# Learned estimates of DFT results for known or invented materials (not calculations)

We ran ML-r2SCAN+rVV10 on Pbca PdS2(001) on Pmc21 AlInN2(110) [wurtzite (10-10)], fit 2 (remark: this method failed a lab check) and found that its work of separation W_sep is 0.77 J/m2.

When triclinic Ti21Al9SiHg7B21 (No. 1) is calculated with ML-DFT-PBEsol, the E_form is -0.72 eV atom⁻¹.